Surrogate-model predictions

hexagonal NbB2(0001)/tetragonal AgInSe2(103) interface by ML-estimated r²SCAN+rVV10 (remark: this method failed a lab check: work of separation) -> W_sep 3.02 J/m^2
Fm-3m Yb(100) on P63/mmc Ti2AlC(0001) by ML-estimated r²SCAN+rVV10 -> W_sep 2.27 J/m^2
Rh(111) on top of Al-ended Ta2AlC(0001) (211 MAX structure) by ML-estimated r²SCAN+rVV10 (remark: this method has passed no lab check, and failed one on pairs that react) -> W_sep 5.15 J/m^2
rhombohedral RbErO2(0001)/orthorhombic SnS(100) interface by ML-estimated r²SCAN+rVV10 -> W_sep 0.22 J/m^2
P-6m2 MoC(10-10) on Pm-3m YPt3(110) by ML-estimated r²SCAN+rVV10 -> W_sep 4.6 J/m^2
cubic GaAs(110)/antifluorite K2Te(111) interface by ML-estimated r²SCAN+rVV10 -> W_sep 0.22 J/m^2
rock-salt ThGe(100)/cubic PbSe(100) interface by ML-estimated r²SCAN+rVV10 (remark: this method failed a lab check: work of separation) -> W_sep 1.55 J/m^2
hexagonal WS2(0001)/rhombohedral SrCN2(11-20) interface by ML-estimated r²SCAN+rVV10 -> W_sep 0.39 J/m^2
orthorhombic FeP2(001)/tetragonal ScPO4(110) interface by ML-estimated r²SCAN+rVV10 -> W_sep 0.72 J/m^2
Pbam Pb3O4(100) on Pnma Sr3SiO(100) by ML-estimated r²SCAN+rVV10 -> W_sep 1.77 J/m^2
hexagonal SrAg5(10-10)/β-TeO3(11-20) interface by ML-estimated r²SCAN+rVV10 (remark: this method failed a lab check: work of separation) -> W_sep 3.97 J/m^2
Ti(0001) on Mg-ended KMgF3(001) (cubic perovskite structure) by ML-estimated r²SCAN+rVV10 (remark: this method failed a lab check: a work of adhesion's change between two substrates) -> W_sep 0.79 J/m^2